# Output of a DFT surrogate for known or invented materials

ML-DFT (PBEsol) predicts that a (111)-oriented surface of tetragonal MgHf₄Zr₅ (space group No. 123) has a surface formation energy of 1.79 J/m2.
ML-r2SCAN meta-GGA gives orthorhombic LiSc₄Zn₂CoPd (space group No. 42) a G-modulus of 34.3 GPa.
ML-r2SCAN+rVV10 predicts that hexagonal NaHg₂ (space group No. 189) has a B_0 of 30.0 GPa.
ML-r2SCAN with HSE06 band edges gives Ge-site Al (Al_Ge) in monoclinic Cu₂HgGeSeS₃ (space group No. 8) (remark: further charges may be stable) a charge-state transition level (0/-1) referenced to the VBM of 0.02 eV.